crystal & theory & remark & Young's modulus E [GPa] \\
\hline
a-Al$_{0.8}$P$_{0.2}$O$_{0.904}$N$_{0.531}$ & ML-r²SCAN+rVV10 & a learned potential made the glass & 176 \\
a-Zn$_{0.84}$B$_{0.16}$O$_{0.442}$N$_{0.425}$ & ML-r²SCAN+rVV10 & a learned potential made the glass & 93 \\
amorphous Al64B27Zr9 oxide & ML-r²SCAN+rVV10 & a learned potential made the glass & 127 \\
amorphous 97SiO$_2$–3HfO$_2$ (mol%) & ML-r²SCAN+rVV10 & a learned potential made the glass & 68 \\
amorphous Fe80Ba12C8 & ML-r2SCAN & a learned potential made the glass; the modulus is about 15% above a fully relaxed glass's & 75 \\
amorphous Si61B31Mg8 oxynitride with 25% N & ML-r²SCAN+rVV10 & a learned potential made the glass & 84 \\
amorphous In89Sn9Al2 oxide & ML-r²SCAN+rVV10 & a learned potential made the glass & 111 \\
amorphous 71HfO$_2$–22SiO$_2$–7MgO (mol%) & ML-r²SCAN+rVV10 & a learned potential made the glass & 128 \\
amorphous Ge36Sb27S37 & ML-r²SCAN+rVV10 & a learned potential made the glass & 35 \\
amorphous Ag34C66 at 2.537 g/cm³ & ML-r²SCAN+rVV10 & a learned potential made the glass & 179 \\
Zr$_{75}$Ni$_{18}$Pt$_7$ amorphous alloy & ML-r2SCAN & a learned potential made the glass; the modulus is about 15% above a fully relaxed glass's & 72 \\
amorphous 52SiO$_2$–43ZrO$_2$–5BaO (mol%) & ML-r²SCAN+rVV10 & a learned potential made the glass & 81 \\
a-Sb$_{32}$As$_{13}$Se$_{55}$ & ML-r²SCAN+rVV10 & a learned potential made the glass & 19 \\
amorphous Si45Co23Lu22B10 oxide & ML-r²SCAN+rVV10 & a learned potential made the glass & 74 \\
a-Hf$_{37}$H$_{26}$N$_{24}$O$_{13}$ (2.413 g/cc) & ML-r²SCAN+rVV10 & a learned potential made the glass & 186 \\
a-P$_{58}$Sn$_{29}$H$_{13}$ (2.383 g/cc) & ML-r²SCAN+rVV10 & a learned potential made the glass & 66 \\